These calculated values have been blurred a little, so none is exact

## YOF, Si(Y) diffusing via V(Y) carrying total charge -2, rhombohedral
approximate r2SCAN results
migration energy (within the (0 0 1) plane): 3.27 eV

## bulk hexagonal BN, interstitial Si, q = 0, unpaired electrons: 2
approximate r2SCAN results
kinetic barrier to long-range diffusion (within the (0 0 1) plane): 0.07 eV

## CaF2, O on interstitial sites in charge state 0, fluorite-type
approximate r2SCAN results
diffusion barrier (in all three dimensions): 0.41 eV

## AlN, Y_Al–V_Al pair with charge -3, wurtzite
approximate HSE06 results
migration barrier (within the (0 0 1) plane): 2.79 eV